Machine-learning estimates, not calculations

{"formula": "NiAl(110) deposited on rock salt-structured LiCl(110)", "xc": "ML-predicted r2SCAN+rVV10", "remark": "this method failed a lab check: a work of adhesion's change between two substrates", "work of separation [J/m²]": 0.36}
{"formula": "tetragonal BaTiO3(110) with a hexagonal Os(0001) overlayer", "xc": "ML-predicted r2SCAN+rVV10", "remark": "this method failed a lab check: work of separation", "work of separation [J/m²]": 1.35}
{"formula": "hexagonal Ru7B3(10-10) with an orthorhombic TaB(111) overlayer", "xc": "ML-predicted r2SCAN+rVV10", "work of separation [J/m²]": 5.26}
{"formula": "orthorhombic BaPd(010) with a hexagonal Ru7B3(11-20) overlayer", "xc": "ML-predicted r2SCAN+rVV10", "work of separation [J/m²]": 2.39}
{"formula": "hexagonal Y5Si3(10-10) with a tetragonal WB(112) overlayer", "xc": "ML-predicted r2SCAN+rVV10", "work of separation [J/m²]": 3.36}
{"formula": "P63/mmc ZrNi3(10-11) on P213 RhSi(110)", "xc": "ML-predicted r2SCAN+rVV10", "work of separation [J/m²]": 4.19}
{"formula": "cubic Co(100) with a tetragonal V3B2(110) overlayer", "xc": "ML-predicted r2SCAN+rVV10", "work of separation [J/m²]": 5.77}
{"formula": "orthorhombic Cu3Al(001) with an orthorhombic YGe3(001) overlayer", "xc": "ML-predicted r2SCAN+rVV10", "work of separation [J/m²]": 2.19}